Machine-learning estimates, not calculations

Calculations on Pt₂Si₃(0001) on a ZnO(0001)A substrate with ML-r2SCAN+rVV10 (remark: this method failed a lab check: work of separation) yield a work of separation of 3.57 J/m².
Calculations on Ca₂Si(011) on a BaCu₄S₃(010) substrate with ML-r2SCAN+rVV10 yield a work of separation of 1.13 J/m².